Estimated by a model fitted to DFT

- film of Pt(111) (Fm-3m) on GeSe(100) (Pnma): ML-estimated r2SCAN+rVV10 (remark: this method failed a lab check: work of separation) work of separation (WoS) 1.81 J m-2
- film of Nb<sub>4</sub>O<sub>5</sub>(101) (P4<sub>2</sub>/nmc) on PtSi(011) (Pnma): ML-estimated r2SCAN+rVV10 work of separation (WoS) 2.08 J m-2